Output of a DFT surrogate for real and hypothetical materials (not first-principles results).

According to ML-r2SCAN, monoclinic Cs$_2$CaZn$_2$O$_4$ (C2/m, monoclinic) has a volume of 18.1 Å³/atom.